tetragonal C14H12O8Zn2 [I41/a, #88] was studied in ML-r²SCAN+rVV10, where its energy separation ΔE to the next valence band equals 0.000 eV.